Estimates, from a fitted model

Columns: ML-estimated heat conductivity [W/(m K)]; ML-estimated average atomic volume [Å^3]
Rb3Au2Br9 = 0.46, 34
Pd8Ge = 25, 14.7
Sr0.27Cd0.73F2 = 1.7, 13.8
K3Zr2TaS8 = 1.0, 25
LuRh0.96Co0.04 = 90, 18.4
NbPRu = 10, 14.1
LiMgNi = 49, 15.3
ZnInSiN3 = 12, 11.9
LuCdCrC2 = 9, 13.4
La3GaP5 = 2.5, 23
LiSrPC2O6 = 1.9, 12.6
CrOF = 8, 10.7
ZrPRh = 8, 15.2
InCrSe2 = 1.5, 22
Li3P2N2F7 = 1.8, 11.7
Rb3Zn2I7 = 0.47, 43